Output of a DFT surrogate:

When the Ir(100)/1L-TiS3 contact is calculated with ML-r²SCAN+rVV10, the unrelaxed work of separation is 3.09 J/m².
We ran ML-r²SCAN+rVV10 on monolayer MoSi2N4 on ZrTe2 and found that its unrelaxed work of separation is 0.28 J/m².
We ran ML-r²SCAN+rVV10 on the Sb(0001)/1L-WSSe (S side down) contact and found that its unrelaxed work of separation is 0.25 J/m².
When the Cu3Au(111)/1L-WSSe (Se side down) contact is calculated with ML-r²SCAN+rVV10, the unrelaxed work of separation is 0.65 J/m².
When the NiSi2(110)/1L-MoTe2 contact is calculated with ML-r²SCAN+rVV10, the unrelaxed work of separation is 0.40 J/m².
We ran ML-r²SCAN+rVV10 on monolayer PtTe2 on Hf(0001) and found that its unrelaxed work of separation is 2.05 J/m².
We ran ML-r²SCAN+rVV10 on the Bi(01-12)/1L-phosphorene contact and found that its unrelaxed work of separation is 0.40 J/m².
We ran ML-r²SCAN+rVV10 on monolayer SnS on Ir(100) and found that its unrelaxed work of separation is 2.86 J/m².
When monolayer PtS2 on Fe(110) is calculated with ML-r²SCAN+rVV10, the unrelaxed work of separation is 2.03 J/m².
When the Pt3Sn(111)/1L-PbI2 contact is calculated with ML-r²SCAN+rVV10, the unrelaxed work of separation is 0.34 J/m².
When the ZrN(100)/1L-GaTe contact is calculated with ML-r²SCAN+rVV10, the unrelaxed work of separation is 1.00 J/m².
We ran ML-r²SCAN+rVV10 on the Pd(100)/1L-MoTe2 contact and found that its unrelaxed work of separation is 1.71 J/m².
When monolayer WSi2N4 on Cu3Au(111) is calculated with ML-r²SCAN+rVV10, the unrelaxed work of separation is 0.45 J/m².
We ran ML-r²SCAN+rVV10 on the NbS2/1L-WSe2 contact and found that its unrelaxed work of separation is 0.36 J/m².
We ran ML-r²SCAN+rVV10 on monolayer TiS3 on NbN(100) and found that its unrelaxed work of separation is 2.42 J/m².
When the TaS2/1L-MoTe2 contact is calculated with ML-r²SCAN+rVV10, the unrelaxed work of separation is 0.36 J/m².